Estimates for ideal, clean interfaces

Formula & Functional & Remark & Result \\
\hline
radium(110)/tungsten diselenide (0001) junction & ML-r2SCAN+rVV10 & this method failed a lab check: work of separation & work of separation per unit area 0.74 J/m^2 \\
lithium(110) deposited on ζ-Fe2N-type divanadium carbide (110) & ML-r2SCAN+rVV10 & this method has passed no lab check, and failed one on pairs that react & interface separation energy 2.24 J/m^2 \\